Surrogate-model predictions

When a RuAl(100) (Pm-3m)/SrGa4(112) (I4/mmm) junction is calculated with ML-estimated r2SCAN+rVV10, the work of separation per unit area is 4.16 J m⁻².